Crystal, Space group, System, Functional, Swap energy ΔE_swap for two nearby atoms [eV]
As1 B1 Ba1 O5, No. 152, "arsenic–boron anti-site defect pair, charge: 0", ML-r2SCAN, 2.82
CsB3Se5, P212121, "B and Cs on each other's sites, charge: 0", ML-r²SCAN+rVV10, 4.42
ordered Mg0.5Zn0.5Se0.5S0.5, No. 160, "sulfur–zinc anti-site defect pair, charge: 0", ML-r2SCAN, 5.91
Er1 Pm2 Se6 Tl3, No. 12, "erbium–promethium anti-site defect pair, charge: 0", ML-r²SCAN+rVV10, -0.01
Pt1 Si1 Zr1, No. 38, "platinum–silicon anti-site defect pair, charge: 0", ML-r2SCAN, 1.92
P1 Pd5 Zn2, No. 55, "zinc–palladium anti-site defect pair, charge: 0", ML-r2SCAN, 1.02
ordered Sr0.25Ca0.75Se, No. 166, "calcium–strontium anti-site defect pair, charge: 0", ML-r²SCAN+rVV10, 0.06
SrAu2Rb2, I4/mmm, "Au and Rb on each other's sites, charge: 0", ML-r2SCAN, 1.91